Machine-learning estimates for possibly hypothetical materials:

With ML-r2SCAN with HSE06 band edges, we obtain for ScNi2Ga on Ge(110) (remark: this method failed a lab check) an electron barrier of 0.38 eV.
With ML-r2SCAN with HSE06 band edges, we obtain for the GaAs(110)–TaMoN interface (remark: this method failed a lab check) an electron barrier of 0.60 eV.
With ML-r2SCAN with HSE06 band edges, we obtain for the Si(100)–CoSn<sub>2</sub> interface (remark: this method failed a lab check) an electron barrier of 0.60 eV.
Calculations on the InAlAs<sub>2</sub>(001)–Cr<sub>3</sub>Ge interface with ML-r2SCAN with HSE06 band edges (remark: this method failed a lab check) yield an electron barrier of 0.57 eV.
Calculations on the β-Ga<sub>2</sub>O<sub>3</sub>(100)–ScB<sub>2</sub> interface with ML-r2SCAN with HSE06 band edges (remark: this method failed a lab check) yield an electron barrier of 0.13 eV.
Calculations on the Si(111)–Sc<sub>2</sub>Sb interface, with Sb segregation with ML-r2SCAN with HSE06 band edges (remark: this method failed a lab check) yield an electron barrier of 0.19 eV.
Calculations on the Ge(100)–Cr<sub>3</sub>Si interface with ML-r2SCAN with HSE06 band edges (remark: this method failed a lab check) yield an electron barrier of 0.57 eV.
Calculations on the AlGaN<sub>2</sub>(000-1)–Rh<sub>3</sub>Te<sub>2</sub> interface with ML-r2SCAN with HSE06 band edges (remark: this method failed a lab check) yield an electron barrier of 2.89 eV.
With ML-r2SCAN with HSE06 band edges, we obtain for PdSb2 on BAs(001) (remark: this method failed a lab check) an electron barrier of 1.35 eV.
With ML-r2SCAN with HSE06 band edges, we obtain for the AlN(000-1)–NbTe<sub>2</sub> interface (remark: this method failed a lab check) an electron barrier of 3.14 eV.
With ML-r2SCAN with HSE06 band edges, we obtain for the Ge(111)–CaSn<sub>3</sub> interface (remark: this method failed a lab check) an electron barrier of 0.50 eV.
Calculations on the CdZnTe<sub>2</sub>(001)–ScNi interface with ML-r2SCAN with HSE06 band edges (remark: this method failed a lab check) yield an electron barrier of 0.43 eV.